{"formula": "non-crystalline Ge27Si17As27Se22S7", "xc": "an ML model of a learned potential", "density [g/cm³]": 4.1}
{"formula": "non-crystalline (SnO2)0.773(Ga2O3)0.105(HfO2)0.122", "xc": "ML-r2SCAN+rVV10", "remark": "a learned potential made the glass", "formation energy [eV/atom]": -2.0}
{"formula": "Rb2BaSiO4", "sg": "P2_1/c", "case": "(100) surface plane", "xc": "ML-DFT (r2SCAN)", "ionization energy [eV]": 3.6}
{"formula": "ScFe5Co2O12", "sg": "P1", "xc": "ML-DFT (r2SCAN)", "mean linear thermal expansion at 300 K [ppm/K]": 7}
{"formula": "monolayer α-In2Se3 (tetrahedral In down) on Ag(111)", "xc": "ML-r2SCAN+rVV10", "unrelaxed work of separation [J/m²]": 0.5}
{"formula": "CsAlWSe2S2", "sg": "R3", "case": "Se on S's site, in the growth that favours it most", "xc": "ML-r2SCAN+rVV10 with HSE06 band edges", "remark": "further charges may be stable", "formation energy with Fermi level in mid gap [eV]": 0.0}
{"formula": "Rb5Na2Al2AgH14", "sg": "P-1", "case": "Al_i", "xc": "ML-r2SCAN with HSE06 band edges", "remark": "further charges may be stable", "transition level above valence band (0/-1) [eV]": 3.4}
{"formula": "Ba2ScAlO5", "sg": "Cmc2_1", "xc": "ML-hybrid DFT (HSE06)", "electronic permittivity": 3.5}
{"formula": "CrCu3", "sg": "Pm-3m", "xc": "ML-DFT (PBEsol)", "phonon-limited resistivity at 300 K [μΩ cm]": 14}
{"formula": "Li2IrIn8", "sg": "P4/mmm", "case": "Ir_In–In_Ir double antisite, charge: 0", "xc": "ML-DFT (r2SCAN)", "energy to exchange two nearby atoms [eV]": 1.9}
{"formula": "monoclinic TaAs2(20-1)/cubic BaSnO3(110) contact, fit 2", "xc": "ML-r2SCAN+rVV10 with HSE06 band edges", "remark": "this method failed a lab check", "electron barrier [eV]": -0.5}
{"formula": "YV3O9", "sg": "P2_1/m", "case": "(30-1) surface plane", "xc": "ML-DFT (r2SCAN)", "ionization energy [eV]": 7.9}
{"formula": "SO3", "sg": "C2/m", "case": "(001) surface plane, from the bulk band edges", "xc": "ML-hybrid DFT (HSE06)", "ionization energy [eV]": 10.4}
{"formula": "ZrMg8Ru7O15F", "sg": "Cm", "case": "(24-1) surface plane", "xc": "ML-DFT (r2SCAN)", "surface energy [J/m2]": 1.4}
{"formula": "La6Au5Ge", "sg": "Immm", "xc": "ML-DFT (r2SCAN)", "plasma frequency [eV]": 3.3}
{"formula": "non-crystalline Hf0.73Al0.27O0.746N0.746", "xc": "ML-r2SCAN+rVV10", "remark": "a learned potential made the glass", "Young's modulus [GPa]": 168}
{"formula": "CsNaCaI4", "sg": "Pnma", "xc": "ML-DFT (r2SCAN)", "remark": "without LO-TO splitting", "highest zone-center phonon frequency [cm-1]": 194}
{"formula": "V6WMn2", "sg": "C2/m", "case": "neutral Vac_Mn, Mn-rich growth conditions", "xc": "ML-DFT (r2SCAN)", "formation energy [eV]": 3.0}
{"formula": "SrTi15CrSn6N12", "sg": "Cm", "xc": "ML-DFT (r2SCAN)", "formation energy [eV/atom]": -1.3}
{"formula": "LaInO3(100) covered by Cu(111)", "xc": "ML-r2SCAN+rVV10 with HSE06 band edges", "electron barrier [eV]": 1.6}
{"formula": "P63/mmc MoTe2(0001) on I-42d CuInS2(101)", "xc": "ML-r2SCAN+rVV10 with HSE06 band edges", "valence offset (film less substrate) [eV]": 0.4}
{"formula": "Ir2Sn3", "sg": "P63/mmc", "case": "Ir and Sn on each other's sites, charge: 0", "xc": "ML-DFT (r2SCAN)", "energy to exchange two nearby atoms [eV]": 2.7}
{"formula": "ordered Cd0.0625Mg0.9375O", "sg": "Cmmm", "xc": "ML-hybrid DFT (HSE06)", "predicted band gap [eV]": 5.3}
{"formula": "ordered In0.75Al0.25As", "sg": "P-43m", "case": "Al_In–In_Al double antisite, charge: 0", "xc": "ML-r2SCAN+rVV10", "energy to exchange two nearby atoms [eV]": -0.1}